Estimated by a model fitted to DFT

| compound | functional | remark | result |
|---|---|---|---|
| film of Pt (111) [Fm-3m] on Mo₅Si₃ (100) [I4/mcm] | ML-predicted r2SCAN+rVV10 | - | work of separation per unit area 4.9 J/m^2 |
| film of HfN (100) [Fm-3m] on PdHg (101) [P4/mmm] | ML-predicted r2SCAN+rVV10 | - | work of separation per unit area 2.3 J/m^2 |
| film of PrOBr (001) [P4/nmm] on BaTiO₃ (100) [Amm2] | ML-predicted r2SCAN+rVV10 | - | work of separation per unit area 0.5 J/m^2 |
| film of CdS (100) [F-43m] on DyCl₃ (001) [Cmcm] | ML-predicted r2SCAN+rVV10 | - | work of separation per unit area 0.2 J/m^2 |
| Cmce CoGe2(110) on P21/c Ba2TiO4(001) | ML-predicted r2SCAN+rVV10 | this method failed a lab check: work of separation | work of separation per unit area 0.9 J/m^2 |
| film of Au (100) [Fm-3m] on Pt₃Te₄ (0001) [R-3m] | ML-predicted r2SCAN+rVV10 | - | work of separation per unit area 1.2 J/m^2 |
| film of Cu (110) [Fm-3m] on ThCl₄ (101) [I4₁/amd] | ML-predicted r2SCAN+rVV10 | this method failed a lab check: work of separation | work of separation per unit area 0.5 J/m^2 |
| film of AcH₂ (111) [Fm-3m] on RbSmO₂ (0001) [R-3m] | ML-predicted r2SCAN+rVV10 | this method failed a lab check: work of separation | work of separation per unit area 0.1 J/m^2 |
| Fm-3m ScS(100) on Pm-3m HfIr3(110) | ML-predicted r2SCAN+rVV10 | - | work of separation per unit area 3.1 J/m^2 |
| film of CoGe₂ (201) [Cmce] on AuSn (0001) [P6₃/mmc] | ML-predicted r2SCAN+rVV10 | - | work of separation per unit area 1.9 J/m^2 |
| film of Bi₂Ir₂O₇ (100) [Fd-3m] on YbHg (100) [Pm-3m] | ML-predicted r2SCAN+rVV10 | - | work of separation per unit area 3.7 J/m^2 |
| film of TiRu (111) [Pm-3m] on MgPd (110) [Pm-3m] | ML-predicted r2SCAN+rVV10 | - | work of separation per unit area 3 J/m^2 |
| film of InGaO₃ (0001) [P6₃/mmc] on BiTaO₄ (010) [Pnna] | ML-predicted r2SCAN+rVV10 | - | work of separation per unit area 1 J/m^2 |
| Pm-3m FeRh(100) on I-42d MgGeAs2(110) | ML-predicted r2SCAN+rVV10 | this method failed a lab check: work of separation | work of separation per unit area 2.5 J/m^2 |
| CuPd(110) on LiGaO2(010) (β-NaFeO2 structure) | ML-predicted r2SCAN+rVV10 | this method failed a lab check: a work of adhesion's change between two substrates | interface separation energy 1.4 J/m^2 |
| film of Zr₅Te₆ (11-20) [P-3m1] on Ni₂In₃ (01-11) [P-3m1] | ML-predicted r2SCAN+rVV10 | - | work of separation per unit area 1.6 J/m^2 |